Surrogate-model predictions

With estimated r²SCAN+rVV10, we obtain for R-3m SrZrN2(10-14) on I-42d CuGaSe2(101) a work of separation of 0.82 J/m².
Calculations on an AuZn(110)/YH₂(111) stack with estimated r²SCAN+rVV10 yield a work of separation of 1.99 J/m².
Calculations on I41/amd TiO2(112) on I-4 ZnGa2Se4(100) with estimated r²SCAN+rVV10 yield a work of separation of 0.25 J/m².
With estimated r²SCAN+rVV10, we obtain for Pm-3m BaNbO3(111) on C2/c Nb2O5(100) (remark: this method failed a lab check: work of separation) a work of separation of 3.19 J/m².
Calculations on a ZrW₂(100)/CaO(100) stack with estimated r²SCAN+rVV10 (remark: this method failed a lab check: work of separation) yield a work of separation of 1.43 J/m².
Calculations on Pm-3m ScPd3(110) on P63/mmc YSF(10-10) with estimated r²SCAN+rVV10 (remark: this method failed a lab check: work of separation) yield a work of separation of 1.24 J/m².
With estimated r²SCAN+rVV10, we obtain for a ScPt(110)/Cu₃Au(111) stack a work of separation of 2.86 J/m².
Calculations on an YF₃(010)/LuTaO₄(010) stack with estimated r²SCAN+rVV10 yield a work of separation of 0.99 J/m².
With estimated r²SCAN+rVV10, we obtain for I4/mcm W2B(001) on Fd-3m HfMo2(100) a work of separation of 5.6 J/m².
With estimated r²SCAN+rVV10, we obtain for an YCuS₂(001)/SnSe₂(0001) stack a work of separation of 0.32 J/m².
With estimated r²SCAN+rVV10, we obtain for an Er(0001)/La₂O₂Se(0001) stack (remark: this method failed a lab check: work of separation) a work of separation of 1.67 J/m².
Calculations on Cmcm Nb2B3(010) on Pnma LaGaO3(001) with estimated r²SCAN+rVV10 (remark: this method failed a lab check: work of separation) yield a work of separation of 2.85 J/m².